Machine-learning estimates for possibly hypothetical materials (not simulated directly):

Sr0.5Pb0.5Hf0.75Sn0.25O3/SrHfO3 on BaHf0.25Sn0.75O3(001)
functional: an ML model of a dielectric-dependent hybrid with spin–orbit coupling
remark: this method failed a lab check
VBM of Sr0.5Pb0.5Hf0.75Sn0.25O3 relative to SrHfO3: 1.1 eV